Estimated by a model fitted to DFT

bixbyite Sc₂O₃, vacancy-assisted diffusion of substitutional hafnium on scandium sites, q = -2 by ML-r2SCAN => migration barrier 3.29 eV